Rough figures, taken from calculations and perturbed at random

Formula	Space group	Case	Theory	Remark	Result
4H-SiC	-	empty Si lattice site and Mg on the Si sublattice side by side	approximate HSE06	Mg_Si–v_Si(-3) can rearrange into a lower defect; Mg_Si–v_Si(-4) may not be converged; Mg_Si–v_Si can rearrange into a lower defect	ε(-3/-4) above the valence band maximum 3.11 eV
low quartz (SiO2)	-	Ge substituting for Si next to a V_Si vacancy	approximate HSE06	Ge_Si–v_Si(-2) can rearrange into a lower defect; Ge_Si–v_Si(-2) may not be converged; Ge_Si–v_Si can rearrange into a lower defect; the host may rearrange around v_Si(-2)	complex binding energy, Ge_Si(0) + v_Si(-2) → Ge_Si–v_Si(-2) 0.78 eV
2H-WSe2	-	Ta_W substitution paired with a missing tungsten atom	approximate HSE06	at or just beyond a band edge in HSE06	+1/0 level, VBM-referenced -0.4 eV
monoclinic HfO2	-	indium replacing a hafnium atom	approximate HSE06	-	thermodynamic charge transition level (0/-1) from the valence band 0.48 eV
GaSb	F-43m	Ca migration by the interstitial mechanism, zinc-blende, charge +2	approximate HSE06	-	rate-limiting migration barrier (in all three dimensions) 1.78 eV
bixbyite In2O3	-	N substituting for O directly beside the H_i defect	approximate HSE06	N_O–H_i(+4) may not be converged	+4/+3 thermodynamic level (from VBM) 0.19 eV
crystalline InGaZnO4, with Ga and Zn ordered in rows	-	Si on the Ga sublattice adjacent to an empty In lattice site	approximate HSE06	Si_Ga–v_In(+1) can rearrange into a lower defect; the host may rearrange around Si_Ga–v_In(+1); Si_Ga–v_In can rearrange into a lower defect	+1/-1 level below the conduction band minimum 2.09 eV
wurtzite ZnO	P63mc	In at a site normally held by Zn as a nearest neighbour of the H interstitial	approximate HSE06	-	(+2/0) level measured from the valence band maximum 2.34 eV
cubic diamond (C)	-	Al_C-Si_C pair	approximate HSE06	-	complex binding energy for total charge +1 0.78 eV
β-Ga2O3	C2/m	single In atom replacing Ga and substitutional Zn on the Ga site on neighbouring sites	approximate HSE06	-	binding energy at E_F = mid-gap 0.01 eV
alpha-Al2O3	R-3c	1NN complex of Si on the Al sublattice with the Ti-on-Al substitution	approximate HSE06	-	complex binding energy for total charge +1 0.17 eV
baddeleyite (ZrO2)	-	F on O's site next to Y on Zr's site	approximate HSE06	-	ε(+1/0) − E_V 0.41 eV
wurtzite GaN	-	one N atom in an interstitial position in the first coordination shell of a single N interstitial	approximate HSE06	-	fixed-charge binding energy (q = +2) 1.62 eV
zinc-blende GaAs	F-43m	zinc at a gallium site next to zinc in place of one gallium atom	approximate HSE06	-	pair binding energy (Zn_Ga(-1) + Zn_Ga(-1) + h⁺ → Zn_Ga–Zn_Ga(-1)) 0.48 eV
HfZrO4	Pc	W_Hf-Y_Hf complex, an ordered alloy	approximate HSE06	some electrons of W_Hf–Y_Hf(-4) may be the host's own; some electrons of W_Hf–Y_Hf(-5) may be the host's own; W_Hf–Y_Hf(-5) may not be converged	transition level for -4/-5 relative to the VBM 5.29 eV
β-Si3N4	-	Hf at a site normally held by Si immediately neighbouring Si on the N sublattice	approximate HSE06	-	0/-1 thermodynamic level (from VBM) 3.3 eV